AlTa6Se (space group F4_132) by ML-r2SCAN => compression modulus 187 GPa
Rh4Pd5Ga4Sc8 (space group P4/mbm) by ML-r2SCAN => compression modulus 130 GPa
V2SnF9 (space group P-3m1) by ML-r2SCAN => compression modulus 83 GPa
TlGeAsO6 (space group P312) by ML-r2SCAN => compression modulus 172 GPa
MoHf2O6 (space group P2_1/c) by ML-r2SCAN+rVV10 => compression modulus 231 GPa
Hf9CoNi7Pd2Ru3 (space group P4/nmm) by ML-r2SCAN => compression modulus 182 GPa
Zn2Ta2As5PO18 (space group P-1) by ML-r2SCAN => compression modulus 54 GPa
Zn2IrCr (space group Cmcm) by ML-r2SCAN => compression modulus 151 GPa
GaCr3Nb2 (space group R-3m) by ML-r2SCAN => compression modulus 217 GPa
LaVO3 (space group C2/c) by ML-r2SCAN => compression modulus 173 GPa
Hf4Ta2Nb2V (space group P-3m1) by ML-r2SCAN => compression modulus 131 GPa
filled skutterudite Fe4PrP12 by ML-r2SCAN => compression modulus 166 GPa